Output of a DFT surrogate for possibly hypothetical materials

formula  space group  functional  Drude plasma energy ħΩ_p [eV]
MgPdAl₂  Cmcm, no. 63  ML-r²SCAN  6.10
YV₄Si₂Ru₆Pt  P2₁/m, no. 11  ML-r²SCAN  2.18
Ba2Ir3O10  C2/m  ML-r²SCAN+U  0.93
Sc₃O₂Sb  Immm, no. 71  ML-r²SCAN+rVV10  3.71